{"formula": "S₆TiZr", "sg": "Pm", "xc": "ML-r2SCAN+rVV10 and r2SCAN", "highest figure of merit for piezoelectric energy harvesting [GPa]": 0.06}
{"formula": "Li₂S₂Se₂SiSr", "sg": "Fmm2", "xc": "ML-r²SCAN", "highest figure of merit for piezoelectric energy harvesting [GPa]": 1.55}
{"formula": "FeKO₆Te", "sg": "P312", "xc": "ML-r2SCAN+U and HSE06", "highest figure of merit for piezoelectric energy harvesting [GPa]": 0.94}
{"formula": "BiO₇Sr₄", "sg": "P2₁", "xc": "ML-r2SCAN and HSE06", "highest figure of merit for piezoelectric energy harvesting [GPa]": 0.46}
{"formula": "C₂H₆KN₄O₄V", "sg": "Fdd2", "xc": "ML-r2SCAN+rVV10 and r2SCAN", "highest figure of merit for piezoelectric energy harvesting [GPa]": 0.38}
{"formula": "O₅Pb₃Se", "sg": "Cmc2₁", "xc": "ML-r2SCAN+rVV10 and r2SCAN", "highest figure of merit for piezoelectric energy harvesting [GPa]": 0.81}
{"formula": "LuO₄Zr", "sg": "I4₁22", "xc": "ML-r2SCAN+U and HSE06", "highest figure of merit for piezoelectric energy harvesting [GPa]": 0.06}
{"formula": "SrLi2HfSe4", "sg": "I222", "xc": "ML-r²SCAN", "highest figure of merit for piezoelectric energy harvesting [GPa]": 1.22}
{"formula": "Cd4TeSe2S", "sg": "I-42m", "xc": "ML-r2SCAN+rVV10 and r2SCAN", "highest figure of merit for piezoelectric energy harvesting [GPa]": 0.57}
{"formula": "KClO3", "sg": "R3m", "xc": "ML-r²SCAN", "highest figure of merit for piezoelectric energy harvesting [GPa]": 0.52}
{"formula": "Na₄Se₄Sn", "sg": "P4̄2₁c", "xc": "ML-r²SCAN", "highest figure of merit for piezoelectric energy harvesting [GPa]": 0.72}
{"formula": "Lu₁₆NO₅₅PZr₁₅", "sg": "Pm", "xc": "ML-r²SCAN", "highest figure of merit for piezoelectric energy harvesting [GPa]": 3.29}
{"formula": "Cu₂HfMnS₄", "sg": "I4̄2m", "xc": "ML-r²SCAN", "highest figure of merit for piezoelectric energy harvesting [GPa]": 0.44}
{"formula": "AgIn3As2Te2", "sg": "P-4m2", "xc": "ML-r2SCAN+rVV10 and r2SCAN", "highest figure of merit for piezoelectric energy harvesting [GPa]": 0.00}
{"formula": "strontium pyrovanadate", "sg": "Cmc2₁", "xc": "ML-r²SCAN", "highest figure of merit for piezoelectric energy harvesting [GPa]": 16.00}
{"formula": "CdMgS₂", "sg": "P4̄m2", "xc": "ML-r²SCAN", "highest figure of merit for piezoelectric energy harvesting [GPa]": 1.63}
{"formula": "lithium vanadium pyrophosphate", "sg": "P2₁", "xc": "ML-r2SCAN+U and HSE06", "highest figure of merit for piezoelectric energy harvesting [GPa]": 1.58}
{"formula": "CoNaO₆TiW", "sg": "P2₁", "xc": "ML-r2SCAN+U and HSE06", "highest figure of merit for piezoelectric energy harvesting [GPa]": 2.04}
{"formula": "Cr₄O₂₄PSr₃Te₄", "sg": "P1", "xc": "ML-r2SCAN+U and HSE06", "highest figure of merit for piezoelectric energy harvesting [GPa]": 3.69}
{"formula": "MgO₆Sn₂Sr", "sg": "Pmn2₁", "xc": "ML-r²SCAN", "highest figure of merit for piezoelectric energy harvesting [GPa]": 1.64}
{"formula": "As₃Cd₂Ge₂P", "sg": "C2", "xc": "ML-r²SCAN", "highest figure of merit for piezoelectric energy harvesting [GPa]": 0.11}
{"formula": "S₄SnTl₄", "sg": "P4̄2₁c", "xc": "ML-r²SCAN", "highest figure of merit for piezoelectric energy harvesting [GPa]": 0.45}
{"formula": "Si2NiAg3S6", "sg": "R32", "xc": "ML-r²SCAN", "highest figure of merit for piezoelectric energy harvesting [GPa]": 1.07}
{"formula": "K₂Mg₃N₂Sb₂Sr₂", "sg": "P6̄2m", "xc": "ML-r2SCAN+rVV10 and r2SCAN", "highest figure of merit for piezoelectric energy harvesting [GPa]": 0.35}
{"formula": "CdMgTe₂", "sg": "R3m", "xc": "ML-r2SCAN+rVV10 and r2SCAN", "highest figure of merit for piezoelectric energy harvesting [GPa]": 0.22}
{"formula": "CoCr₄CsS₈", "sg": "Cm", "xc": "ML-r2SCAN and PBEsol+U", "highest figure of merit for piezoelectric energy harvesting [GPa]": 0.38}
{"formula": "As₄HgSn₂Zn", "sg": "I4̄", "xc": "ML-r²SCAN", "highest figure of merit for piezoelectric energy harvesting [GPa]": 0.08}
{"formula": "Ba₄BiO₇", "sg": "P2₁", "xc": "ML-r2SCAN and HSE06", "highest figure of merit for piezoelectric energy harvesting [GPa]": 0.46}
{"formula": "IrAsTe", "sg": "P213", "xc": "ML-r²SCAN", "highest figure of merit for piezoelectric energy harvesting [GPa]": 0.15}
{"formula": "CaPb₃Rb₄S₈Sr₂", "sg": "P2₁", "xc": "ML-r2SCAN+rVV10 and r2SCAN", "highest figure of merit for piezoelectric energy harvesting [GPa]": 0.30}
{"formula": "O₆Sc₂TiZn", "sg": "R3", "xc": "ML-r²SCAN", "highest figure of merit for piezoelectric energy harvesting [GPa]": 7.08}
{"formula": "LaLiNiO₆W", "sg": "Pm", "xc": "ML-r2SCAN+U and HSE06", "highest figure of merit for piezoelectric energy harvesting [GPa]": 1.82}